Estimates from a network trained on simulations for known or invented materials.

Task: estimate the ML model of a dielectric-dependent hybrid + spin-orbit coupling result for Sr0.5Pb0.5SnO3/LaGa0.75In0.25O3 on SrZrO3(001) (remark: this method failed a lab check).
Answer: E_v(Sr0.5Pb0.5SnO3) - E_v(LaGa0.75In0.25O3) 0.38 eV

Task: estimate the ML-DFT (r2SCAN) result for Cs5BaCdAg3I4Br8 (space group P-1).
Answer: effective mass of a hole (m*_h) 2.57 mₑ

Task: estimate the ML-hybrid DFT (HSE06) result for the manganese cobalt tungsten fluoride Mn2CoWF6 (space group Pm, #6).
Answer: ε_∞ 3.18

Q: What does ML-DFT (r2SCAN) give for the strontium bismuth fluoride Sr3Bi6F20 (space group P-3c1, #165)?
A: The electronic contribution to the dielectric constant from r2SCAN is 3.48.

Task: estimate the ML-r2SCAN+rVV10 result for C12H15O2S4Sb (space group P-1).
Answer: predicted bandgap 2.61 eV

Q: What does ML-DFT (r2SCAN) give for hafnium oxide with a Sc3Hf overlayer (remark: a learned potential made the glass)?
A: The W_sep (unrelaxed) is 4.22 J m-2.

Q: What does ML-DFT (r2SCAN) give for Zn2InVN4 (space group Pmn21)?
A: The static dielectric constant is 14.7.

Q: What does ML-r2SCAN with HSE06's shift give for melt-quenched amorphous Ta0.22Ge0.21Se0.57 (remark: a learned potential made the glass; this method failed a lab check)?
A: The predicted E_Tauc is 1.68 eV.